Neural-network predictions for known or invented materials.

Task: estimate the ML-r2SCAN meta-GGA result for Dy2Zr12Cd7In4Ru2 [P-62m, #189].
Answer: absorption of a small sphere in water (400 to 700 nm) 15.2 μm²/μm³

Q: What does ML-r2SCAN meta-GGA give for La2ZnIn8 [P4/mmm, #123]?
A: The absorption of a small sphere in water (400 to 700 nm) is 14.7 μm²/μm³.

Task: estimate the ML-r²SCAN+rVV10 result for La5Bi4Se [Immm, #71].
Answer: absorption of a small sphere in water (400 to 700 nm) 11.0 μm²/μm³

Task: estimate the ML-r²SCAN+rVV10 result for Bi9Sb5O5 [P4/n, #85].
Answer: absorption of a small sphere in water (400 to 700 nm) 10.8 μm²/μm³

Task: estimate the ML-r2SCAN meta-GGA result for RhNi4Zn [P4/mmm].
Answer: absorption of a small sphere in water (400 to 700 nm) 14.4 μm²/μm³

Task: estimate the ML-r2SCAN meta-GGA result for Mg4ZnSn3 [P4/mmm, #123].
Answer: absorption of a small sphere in water (400 to 700 nm) 8.49 μm²/μm³

Task: estimate the ML-r2SCAN meta-GGA result for Sc6CoPt2 [P-62m, #189].
Answer: absorption of a small sphere in water (400 to 700 nm) 17.2 μm²/μm³

Task: estimate the ML-r2SCAN meta-GGA result for LaHfTaN3 [P21/m, #11].
Answer: absorption of a small sphere in water (400 to 700 nm) 13.6 μm²/μm³

Task: estimate the ML-r2SCAN meta-GGA result for Nb5H [Cmmm, #65].
Answer: absorption of a small sphere in water (400 to 700 nm) 12.2 μm²/μm³

Task: estimate the ML-r2SCAN meta-GGA result for Zr4AlGeN2 [P-6m2, #187].
Answer: absorption of a small sphere in water (400 to 700 nm) 14.8 μm²/μm³

Task: estimate the ML-r2SCAN meta-GGA result for Sc2DySi2 [P4/mbm, #127].
Answer: absorption of a small sphere in water (400 to 700 nm) 15.6 μm²/μm³

Q: What does ML-r2SCAN meta-GGA give for ZnAl6 [Cmcm, #63]?
A: The absorption of a small sphere in water (400 to 700 nm) is 2.83 μm²/μm³.

Q: What does ML-r2SCAN meta-GGA give for Ti3In3Sn8Pt8Au4 [F-43m]?
A: The absorption of a small sphere in water (400 to 700 nm) is 13.1 μm²/μm³.

Q: What does ML-r2SCAN meta-GGA give for ThAg3Hg4Pd4 [P-6m2, #187]?
A: The absorption of a small sphere in water (400 to 700 nm) is 20.7 μm²/μm³.

Q: What does ML-r2SCAN meta-GGA give for Zr4GeAl3 [P4/mmm, #123]?
A: The absorption of a small sphere in water (400 to 700 nm) is 14.3 μm²/μm³.

Task: estimate the ML-r2SCAN meta-GGA result for Sc6RuAs2 [P-62m, #189].
Answer: absorption of a small sphere in water (400 to 700 nm) 15.2 μm²/μm³